Estimates for ideal, clean interfaces

Calculations on Fd-3m Pd13Te3(111) on P6/mmm LaZn5(0001) with surrogate r²SCAN+rVV10 yield a work per unit area to separate the interface into two free surfaces of 3.75 J/m².
With surrogate r²SCAN+rVV10, we obtain for LaNi₂ (110) deposited on TiTc (110) a work per unit area to separate the interface into two free surfaces of 3.53 J/m².
With surrogate r²SCAN+rVV10, we obtain for trigonal GeO₂ (101̄0) deposited on SiGe (110) a work per unit area to separate the interface into two free surfaces of 2.57 J/m².
Calculations on HfSiS (001) deposited on FeS₂ (100) with surrogate r²SCAN+rVV10 (remark: this method failed a lab check: work of separation) yield a work per unit area to separate the interface into two free surfaces of 0.38 J/m².